Machine-learning estimates, not calculations

Task: estimate the estimated HSE06 result for Mo on Hf's site next to Nb on Hf's site in monoclinic HfO2 in P21/c.
Answer: binding energy (positive if they attract) (between neutral defects) 0.05 eV

Task: estimate the ML-predicted HSE06 result for a S–Y defect pair (S_O–Y_Al) in alpha-Al2O3 (remark: shallow levels aren't counted).
Answer: transition level above valence band (+2/+1) 1.84 eV

Task: estimate the ML-estimated HSE06 result for B on C's site next to Mn on Si's site in 3C-SiC in F-43m (remark: shallow levels aren't counted).
Answer: transition level above valence band (+1/0) 0.7 eV

Q: What does ML-HSE06 give for Au_i migration in monoclinic ZrO2 in P21/c (1+ charge state)?
A: The migration barrier is 2.23 eV.

Task: estimate the surrogate HSE06 result for Re on Zr's site next to Y on Zr's site in HfZrO4 in Pc (an ordered alloy).
Answer: binding energy (positive if they attract) (Re_Zr(-3) + Y_Zr(-1) → Re_Zr–Y_Zr(-4)) -0.3 eV